According to ML-DFT-r2SCAN, the (01-12) surface of InAlF6 in R-3 (from the bulk band edges) has an ionization potential (IP) of 11.45 eV.
At the ML-DFT-r2SCAN level, zircon-type terbium orthovanadate (101) shows a surface energy per unit area of 1.05 J/m².
At the ML-DFT-r2SCAN level, a single Rh ↔ Pd site swap in orthorhombic Ti6RhPd in Cmmm, No. 65 (charge: 0) shows a formation energy of a close antisite pair of -0.10 eV.
According to ML-r²SCAN, quasi-harmonic to first order, triclinic Ta4CuNiAgSe10 in P1, No. 1 has an average linear CTE at 300 K (r2SCAN) of 12.3 10⁻⁶/K.
According to ML-DFT-r2SCAN, MgPo in Fm-3m has a bulk modulus K of 42.9 GPa.
At the ML-DFT-r2SCAN level, triclinic trilithium niobate (001) in P-1, No. 2 shows a surface energy per unit area of 0.76 J/m².
According to ML-DFT-r2SCAN, amorphous Al64As36 oxide (remark: a learned potential made the glass) has an energy of formation (E_form) of -2.70 eV per atom.
According to ML-DFT-r2SCAN, crystalline W3AlN4 in contact with a-HfSiO4 (remark: a learned potential made the glass) has a work of separation with slabs frozen at the interface geometry of 1.29 J/m².
According to ML-r²SCAN+rVV10, orthorhombic AgCdInS3 (010) in C2221, No. 20 has a surface energy per unit area of 0.56 J/m².
At the ML-DFT-r2SCAN level, monoclinic CaTi2GaAu3O12 (211) in P2/c, No. 13 shows an ionization potential (IP) of 6.54 eV.
At the ML-r²SCAN+rVV10 level, triclinic AuPS4 (111) in P-1, No. 2 (from the bulk band edges) shows an ionization potential (IP) of 5.99 eV.
At the ML-r²SCAN+rVV10 level, hexagonal WB2(10-12) on SnSe(100) (Pnma) (remark: this method failed a lab check) shows a work of separation of 1.28 J/m².
According to ML-DFT-r2SCAN, orthorhombic Ca3Ta3TiAl8 in Pmc21, No. 26 has a plasma energy ħω_p of 2.57 eV.
According to ML-DFT-HSE06, triclinic Zn3Mn2TeO10 in P1, No. 1 has a predicted electronic band gap of 2.45 eV.
At the ML-r²SCAN+rVV10 level, tetragonal MgZnGeS4 in I-4, No. 82 (remark: without LO-TO splitting) shows a highest phonon wavenumber at q = 0 (without LO–TO splitting) of 397 cm⁻¹.
According to ML-r²SCAN+rVV10, hexagonal Ca3GaN3 in P63/m, No. 176 (temperature: 300) has a r2SCAN-BTE orientationally averaged lattice thermal conductivity at 300 K in the isotopically pure limit of 8.5 W/m·K.